# Learned estimates of DFT results (not calculations)

We ran ML-DFT (r2SCAN) on tetragonal Sc4MgAl3 (No. 123) and found that its permittivity at 633 nm (ε2) is 27. When orthorhombic Nb6WPt (No. 38) is calculated with ML-DFT (r2SCAN), the permittivity at 633 nm (ε2) is 30. When Ge4MgZn5 (P4/mmm) is calculated with ML-DFT (r2SCAN), the permittivity at 633 nm (ε2) is 22. We ran ML-DFT (r2SCAN) on orthorhombic Ti3CrNi12 (No. 74) and found that its permittivity at 633 nm (ε2) is 44. When InAuAl2 (P4/mmm) is calculated with ML-DFT (r2SCAN), the permittivity at 633 nm (ε2) is 24. When hexagonal Hf6MnSb2 (No. 189) is calculated with ML-DFT (r2SCAN), the permittivity at 633 nm (ε2) is 22. When tetragonal YMnPd6 (No. 123) is calculated with ML-DFT (r2SCAN), the permittivity at 633 nm (ε2) is 18. We ran ML-DFT (r2SCAN) on tetragonal Mg6AuIn (No. 123) and found that its permittivity at 633 nm (ε2) is 16. We ran ML-DFT (r2SCAN) on tetragonal Cu5Al4Zn (No. 123) and found that its permittivity at 633 nm (ε2) is 34. When tetragonal Ca2MgPt4As3 (No. 115) is calculated with ML-DFT (r2SCAN), the permittivity at 633 nm (ε2) is 13. When monoclinic PdIn8Sn2 (No. 12) is calculated with ML-DFT (r2SCAN), the permittivity at 633 nm (ε2) is 24. When trigonal LiTa2Se4 (No. 164) is calculated with ML-r2SCAN+rVV10, the permittivity at 633 nm (ε2) is 3. We ran ML-DFT (r2SCAN) on tetragonal Y2NbFeSi2 (No. 115) and found that its permittivity at 633 nm (ε2) is 18. When Rh8Al2Si (C2/m) is calculated with ML-DFT (r2SCAN), the permittivity at 633 nm (ε2) is 32. When trigonal Li2Co12Ni7 (No. 156) is calculated with ML-DFT (r2SCAN), the permittivity at 633 nm (ε2) is 22. We ran ML-DFT (r2SCAN) on trigonal Ca6Zr4TeO10 (No. 164) and found that its permittivity at 633 nm (ε2) is 5. We ran ML-DFT (r2SCAN) on monoclinic Mg15Bi5Ru3Rh2 (No. 12) and found that its permittivity at 633 nm (ε2) is 17. When Mg2Pd4NbSi3 (P-4m2) is calculated with ML-DFT (r2SCAN), the permittivity at 633 nm (ε2) is 21. We ran ML-DFT (r2SCAN) on YNiPd6 (P4/mmm) and found that its permittivity at 633 nm (ε2) is 20. We ran ML-DFT (r2SCAN) on tetragonal ScTaRhIr (No. 99) and found that its permittivity at 633 nm (ε2) is 14. We ran ML-DFT (r2SCAN) on tetragonal Sr2ZrPd3Sb4 (No. 115) and found that its permittivity at 633 nm (ε2) is 12. We ran ML-DFT (r2SCAN) on cubic CuV2S4 (No. 227) and found that its permittivity at 633 nm (ε2) is 8. When monoclinic Ca2Ru2Au2C (No. 12) is calculated with ML-DFT (r2SCAN), the permittivity at 633 nm (ε2) is 17. When orthorhombic BaPtGa3 (No. 63) is calculated with ML-DFT (r2SCAN), the permittivity at 633 nm (ε2) is 17.